compound  functional  remark  CBO (LaAl₀.₅Y₀.₅O₃ − PbZrO₃) [eV]
PbZrO3/LaAl0.5Y0.5O3 on SrTiO3(001)  an ML model of a dielectric-dependent hybrid with spin–orbit coupling  this method failed a lab check  2.64